Surrogate-model predictions for possibly hypothetical materials.

Crystal, Space group, Case, Functional, Remark, Result
Sr₃Ag₃Zn₂, Cmcm, -, ML-r2SCAN, -, predicted bandgap 0.00 eV
YCrCoSi₂, P4/nmm, "Si–Co antisite pair, charge: 0", ML-r2SCAN, -, antisite pair formation energy (nearby sites) 1.74 eV
Sr₂GaPaO₆ (100) surface, P2₁/c, from the bulk band edges, ML-r2SCAN, -, ionization potential 6.04 eV
Ca₂C₃, Fdd2, -, ML-r2SCAN, without LO-TO splitting, highest Γ-point phonon frequency 1700 cm⁻¹
Cd(0001) bonded to KCl(110) (rock salt type), -, -, ML-r²SCAN+rVV10, this method failed a lab check, work of separation 0.30 J/m^2
HfO₂ with a crystalline HfLu metal gate, -, -, ML-r2SCAN, a learned potential made the glass, work per unit area to separate the interface without relaxation 4.37 J/m^2
Fe, P63/mmc, dilute Cu solute, ML-r2SCAN, -, ΔH_sol (elemental solute reference) 0.43 eV
amorphous As55Sb14Se31, -, -, ML-r²SCAN+D3, a learned potential made the glass, predicted E_gap (excl. tail states) 1.34 eV
Y3Si, P63/mmc, (10-13) surface, ML-r2SCAN, -, WF 3.11 eV
R3̄m Ba₂NF(101̄4)/P6₃/mmc MoS₂(0001) junction, -, -, ML-r²SCAN+rVV10 with HSE06 band edges, -, valence band lineup (Ba₂NF measured from MoS₂) 0.52 eV
"In–Sb–Te–S glass (17 at.% In, 23 at.% Sb, 8 at.% Te and 52 at.% S)", -, -, ML-r²SCAN with HSE06's shift, a learned potential made the glass; this method failed a lab check, predicted optical band gap Eg from the Tauc plot 1.43 eV
Fe₁₆Ru₄₇Cd, Cm, -, ML-r2SCAN, -, predicted bandgap 0.00 eV
Ta₀.₆₅Zr₀.₃₅Ox glass, -, -, ML-r²SCAN with HSE06's shift, a learned potential made the glass; this method failed a lab check, predicted optical band gap Eg from the Tauc plot 4.74 eV
Na₄Ge₉O₂₀, C2, -, ML-r2SCAN, -, predicted bandgap 3.69 eV
Pm-3m RuAl(110) on P2/c ScTaO4(110), -, -, ML-r²SCAN+rVV10 with HSE06 band edges, this method failed a lab check, φBn 1.99 eV
InScTe₃, P2₁/c, -, ML-HSEsol, -, ε_inf 9.7